The following values are all machine-learning estimates of the named functional's results, rather than calculations or measurements. Some random noise has been added.

In the ML-estimated r2SCAN+rVV10 description of WC-terminated ζ-Fe2N-structured W2C(110) coated with Pd(111), with 5.8 chlorine atoms per square nanometre at the boundary (remark: this method has passed no lab check, and failed one on pairs that react), the relaxed separation energy per unit area is about 0.61 J m⁻².
Using ML-estimated hybrid DFT (HSE06), we find that the binding energy (positive if they attract) (between neutral defects) for the sodium-fluorine pair (Na_Zn–F_i) in ZnTe is 1.25 eV.
For Pt on Si's site next to interstitial F in zinc-blende SiGe (F-43m, an ordered alloy), the pair binding energy (positive means attraction) for neutral pair from neutral constituents at the ML-estimated hybrid DFT (HSE06) level of theory is 1.05 eV.
With ML-estimated DFT (r2SCAN), the minimum segregation energy (interface minus semiconductor interior, at the most favourable site) for a single fluorine interstitial at the interface of Si(111) with an overlayer of YIn (remark: an idealized interface) is about -3.68 eV.
With exchange and correlation described by ML-estimated r2SCAN+rVV10, the relaxed work of separation (cost per unit area of detaching the film, with the impurity on the more favourable face) for the Cu(111)/rutile-structured MgF2(100) interface with a sheet density of 1.1e15 boron atoms per cm² (remark: this method failed a lab check: a work of adhesion's change between two substrates) is 0.4 J m⁻².
Evaluating the relaxed interfacial work of separation for SrO-terminated cubic perovskite-structured SrTiO3(001) covered first with aluminum at a dose of 5.3e14 cm^-2 and then with Co(0001) (remark: not checked against measurements) with ML-estimated DFT (r2SCAN) gives about 1.9 J m⁻².
For a system consisting of the In(101)/C40-structured TaSi2(11-21) stack with titanium at a coverage of 1 ML between the layers (remark: this method has passed no lab check, and failed one on pairs that react), the ML-estimated r2SCAN+rVV10 relaxed work of separation (cost per unit area of detaching the film, with the impurity on the more favourable face) is about 2.4 J m⁻².
As for interstitial fluorine at the junction of BaGe6 (relaxed from COD 4341768) and Si(001) (remark: an idealized interface), the dopant segregation energy (best interface site relative to the semiconductor interior, negative if the interface is preferred) with ML-estimated DFT (r2SCAN) comes out at -2.7 eV.
The short answer is that the ML-estimated hybrid DFT (HSE06) Eb (positive = bound) for neutral pair from neutral constituents for cadmium at the silicon position paired with aluminum at the germanium position in zincblende Si0.5Ge0.5 (F-43m, ordered alloy) is 0.2 eV.
If ML-estimated DFT (r2SCAN) is used for Au(111) on rock salt-structured NbN(001) with 6.6e14 fluorine atoms per square centimetre trapped beneath the film (remark: not checked against measurements), the resulting relaxed separation work (lower of the values for leaving the impurity on the film or on the substrate) is about 0.08 J m⁻².
For the relaxed adhesion energy (work per area to split the interface, minimized over which surface keeps the impurity) for A-type sesquioxide-structured La2O3(0001) covered first with 7.5 atoms/nm² of oxygen and then with La(001) (remark: not checked against measurements), the ML-estimated DFT (r2SCAN) value is about 1.5 J m⁻².
For a system consisting of an interstitial ruthenium atom at the interface that Si(001) forms with TaSn2 (relaxed from COD 1527604) (remark: an idealized interface), the ML-estimated DFT (r2SCAN) segregation energy (best interface site versus semiconductor bulk, negative values favour pile-up) is about -2.5 eV.
ML-estimated r2SCAN+rVV10 | the Ga(010)/Al2O3(01-12) (corundum type) stack with 4.1 atoms of aluminum per square nanometre between the layers (remark: this method failed a lab check: a work of adhesion's change between two substrates) | relaxed separation work | about 1.4 J m⁻²
